Properties predicted by machine learning for possibly hypothetical materials (not simulated directly):

When LiAsP2O7 (210) (space group C2) is calculated with ML-DFT-r2SCAN, the ionization potential (IP) is 7.2 eV.
When the (001) surface of K2Sn2Se3 (space group C2/m) is calculated with ML-r²SCAN+rVV10, the ionization potential (IP) is 4.0 eV.
We ran ML-DFT-r2SCAN on dilithium molybdate (21-31) (space group R-3) and found that its ionization potential (IP) is 7.3 eV.
When the (011) surface of CaZn2WN4 (space group Pbca) is calculated with ML-r²SCAN+rVV10, the ionization potential (IP) is 4.5 eV.
We ran ML-DFT-r2SCAN on Sn2Ca3Ba2N6 (11-1) (space group C2/m) and found that its ionization potential (IP) is 2.7 eV.
When Bi2Na4IO12 (01-1) (space group P-1) is calculated with ML-DFT-r2SCAN, the ionization potential (IP) is 5.8 eV.
We ran ML-DFT-r2SCAN on the (010) surface of BaAgScTe3 (space group Cmcm) and found that its ionization potential (IP) is 2.8 eV.
When Y5La3O12 (1-20) (space group P1) is calculated with ML-DFT-r2SCAN, the ionization potential (IP) is 4.9 eV.
When the (211) surface of Mg2TiO4 (space group Ima2) is calculated with ML-DFT-r2SCAN, the ionization potential (IP) is 6.1 eV.
We ran ML-r²SCAN+rVV10 on FeV2Ca3As2O14 (10-1) (space group C2/m) and found that its ionization potential (IP) is 4.7 eV.
We ran ML-r²SCAN+rVV10 on Ta2Ba4S9 (100) (space group Pbcn) and found that its ionization potential (IP) is 5.1 eV.
When CrRb2Se3 (11-1) (space group C2/m) is calculated with ML-r²SCAN+rVV10, the ionization potential (IP) is 3.9 eV.
We ran ML-DFT-r2SCAN on ZnCa2Se2S (100) (space group Cmc21) and found that its ionization potential (IP) is 5.5 eV.
When the (11-20) surface of SrTeO3 (space group R3m) is calculated with ML-DFT-r2SCAN, the ionization potential (IP) is 5.5 eV.
When FeHo3O6 (110) (space group Cmc21) is calculated with ML-DFT-r2SCAN (remark: 4f levels left out), the ionization potential (IP) is 4.8 eV.
When the (012) surface of La3V3NiO10 (space group Pc) is calculated with ML-r²SCAN+U, the ionization potential (IP) is 3.9 eV.